Surrogate-model predictions

ML-predicted r²SCAN+rVV10 gives cubic Cs2TeBr6(111) on a monoclinic BiO2(111) substrate an interface separation energy of 0.3 J/m^2.
ML-predicted r²SCAN+rVV10 gives hexagonal YCo5(10-10) on a cubic Pb(111) substrate an interface separation energy of 2.6 J/m^2.
ML-predicted r²SCAN+rVV10 predicts that monoclinic TaSb2(001) on a cubic Pt(111) substrate has an interface separation energy of 4.4 J/m^2.
ML-predicted r²SCAN+rVV10 gives Pt(001) on SrMoO4(001) (scheelite structure) (remark: this method failed a lab check: a work of adhesion's change between two substrates) a work of interfacial separation per unit area of 0.8 J/m^2.